Neural-network predictions for possibly hypothetical materials (not first-principles results)

With ML-r2SCAN, we obtain for RbCr4Ga2AgO16 in P-3 an ε∞ (r2SCAN) of 3.86. With ML-r2SCAN+U, we obtain for a V_O (q = 0) center in inverse spinel magnesium ferrite in Imma (μ_O at the O-rich limit) a ΔEf of 4.48 eV. Calculations on NaAl4Ru3W4O27 in Pmc2_1 with ML-r2SCAN yield a B0 of 108 GPa. With ML-r2SCAN+rVV10, we obtain for bilayer SiBi (remark: this method failed a lab check) a work of adhesion (Wad) of 0.315 J/m^2. Calculations on Sc5Ag2BiSe10 in P-1 with ML-r2SCAN yield an electron band mass of 0.86 m0. Calculations on Mg4HfN4 in P2_1/c with ML-r2SCAN+rVV10 yield a heat of formation of -1.16 eV atom⁻¹. Calculations on LaHfNbO5 in P3 with ML-r2SCAN yield an electronic contribution to the dielectric constant of 6.31. Calculations on BeSnSb2 in I-42d with ML-r2SCAN yield an orientation-averaged linear expansion coefficient α(300 K) of 6.7 ppm/K. Calculations on (CO2)(BF3)2 in P-1 with ML-HSE06 yield a predicted energy band gap of 9.71 eV. With ML-r2SCAN+rVV10 with HSE06 band edges, we obtain for I4/m XeIF7(001) on P42/nmc TiSe2(001) a VBM of the film relative to the substrate of -3.93 eV. With ML-r2SCAN, we obtain for Cu3Ta/a-Al2O3, with 7 O/nm² at the interface (remark: a learned potential made the glass) an unrelaxed W_sep of 2.51 J/m^2. With ML-r2SCAN, we obtain for the (001) surface of VNb5C4 in C2/m a ΔE_NH3* (r2SCAN) of -1.55 eV. With ML-r2SCAN+rVV10, we obtain for YF3(010) with a NiB(010) overlayer (remark: this method failed a lab check) an ideal work of separation (W_sep) of 0.43 J/m^2. With ML-r2SCAN, we obtain for the (10-1) surface of Mg2AlCu2AgPt6 in P2_1 a surface formation energy of 1.60 J/m^2. Calculations on the (11-1) surface of Cd2VO3(PO4) in P2_1 with ML-r2SCAN+rVV10 yield a surface formation energy of 0.80 J/m^2. With ML-r2SCAN, we obtain for the (100) surface of Sn2TeS3 in P2/m a VBM depth below vacuum of 6.01 eV. With ML-r2SCAN+rVV10, we obtain for YOF(01-12) with a CsCl(110) overlayer, coincidence cell 2 (remark: this method failed a lab check) an ideal work of separation (W_sep) of 0.38 J/m^2. Calculations on Y2Mg3Ir4Pt3O24 in P-31c with ML-r2SCAN, averaged at 300 K, over all directions yield an avg. mh* of 4.3 m0. Calculations on Ra2ZrO4 in Pbam with ML-DD-r2SCANH with spin-orbit coupling yield a predicted energy band gap of 4.96 eV. Calculations on Sn3ScPO7 in I4mm with ML-r2SCAN+U and PBEsol+U yield an electronic contribution to the dielectric constant of 4.89. Calculations on amorphous Y26Al14O60 with an ML model of a learned potential yield a mass per unit volume of 4.44 g/cm3. Calculations on Na3Ca2SbO6 in Fddd with ML-r2SCANh (remark: without LO-TO splitting) yield an ω_max(Γ) of 600 cm⁻¹. With ML-r2SCAN+rVV10, we obtain for BaCd5Te6 in C2/m a heat of formation of -0.69 eV atom⁻¹. With ML-PBE0, we obtain for Ca6HfO8 in Fm-3m a static dielectric constant ε0 of 12.4.